Estimated by a model fitted to DFT

Crystal & Symmetry & Case & Method & Remark & Result \\
\hline
ZnO & - & complex formed by substitutional lanthanum on the zinc site and substitutional tantalum on the zinc site (LaZn–TaZn) & surrogate HSE06 & - & binding energy of the complex (Fermi energy at the conduction band edge, energy cost of separating the pair) -0.2 eV \\
zinc-blende InP & F-43m & P on In's site next to interstitial K & ML-estimated HSE06 & - & binding energy of the complex (neutral defects, energy cost of separating the pair) 0.47 eV \\
fluorite CeO2 & - & complex formed by substitutional boron on the cerium site and substitutional silicon on the cerium site (BCe–SiCe) & estimated HSE06 & - & binding energy of the complex ((B_Ce-Si_Ce)⁺³ formed from B_Ce⁺² + Si_Ce⁺¹, energy cost of separating the pair) 0.71 eV \\
zincblende ZnS & No. 216 & interstitial zirconium (Zr_i) diffusion, charge state +1 & estimated r²SCAN & - & migration barrier 1.34 eV \\
wurtzite GaN & P63mc & Zr on Ga's site next to interstitial Be & ML-estimated HSE06 & - & binding energy of the complex (Fermi energy at the valence band edge, energy cost of separating the pair) -0.85 eV \\
polar orthorhombic HfO2 & No. 29 & interstitial cobalt (Co_i) diffusion, charge state +1 & ML-predicted r²SCAN & - & migration barrier 2.07 eV \\
α-Al2O3 & R-3c & Ga on O's site next to Ge on Al's site & estimated HSE06 & - & binding energy of the complex ((Ga_O-Ge_Al)⁻¹ formed from Ga_O⁻¹ + Ge_Al⁰, energy cost of separating the pair) 2.34 eV \\
β-Ga2O3 & No. 12 & interstitial cobalt (Co_i) diffusion, charge state +2 & estimated r²SCAN & - & migration barrier 0.28 eV \\
cubic diamond (C) & - & complex formed by silicon on a lattice site and zinc on a lattice site (SiC–ZnC) & ML-predicted HSE06 & shallow levels aren't counted & charge-state transition level (−1/−2) referenced to the VBM 4.33 eV \\
MgO & Fm-3m & K on Mg's site next to Nb on Mg's site & surrogate HSE06 & shallow levels aren't counted & charge-state transition level (+2/+1) referenced to the VBM 2.99 eV \\
InGaZnO4 & No. 10 & complex formed by substitutional sodium on the gallium site and an oxygen antisite on the gallium site (NaGa–OGa), long-range-ordered alloy & ML-estimated HSE06 & - & binding energy of the complex ((Na_Ga-O_Ga)⁻¹ formed from Na_Ga⁻² + O_Ga⁺¹, energy cost of separating the pair) 1.58 eV \\
wurtzite BeO & No. 186 & complex formed by substitutional carbon on the oxygen site and substitutional lithium on the beryllium site (CO–LiBe) & surrogate HSE06 & shallow levels aren't counted & charge-state transition level (0/−1) referenced to the VBM 4.04 eV \\
zincblende SiGe & No. 216 & complex formed by substitutional palladium on the germanium site and an interstitial manganese atom (Pd_Ge–Mn_i), long-range-ordered alloy & ML-estimated HSE06 & - & binding energy of the complex ((Pd_Ge-Mn_i)⁻¹ formed from Pd_Ge⁻¹ + Mn_i⁰, energy cost of separating the pair) 1.25 eV \\
4H-SiC & - & complex formed by substitutional magnesium on the silicon site and substitutional sulfur on the carbon site (MgSi–SC) & estimated HSE06 & - & binding energy of the complex ((Mg_Si-S_C)⁰ formed from Mg_Si⁻² + S_C⁺², energy cost of separating the pair) 2.67 eV \\
Si2N2O & Cmc21 & Ge on Si's site next to In on Si's site & estimated HSE06 & - & binding energy of the complex ((Ge_Si-In_Si)⁺¹ formed from Ge_Si⁰ + In_Si⁺¹, energy cost of separating the pair) 0.08 eV \\
2H-WSe2 & - & complex formed by substitutional tantalum on the tungsten site and a tungsten antisite on the selenium site (TaW–WSe) & ML-predicted HSE06 & - & binding energy of the complex (Fermi energy at the conduction band edge, energy cost of separating the pair) -0.14 eV \\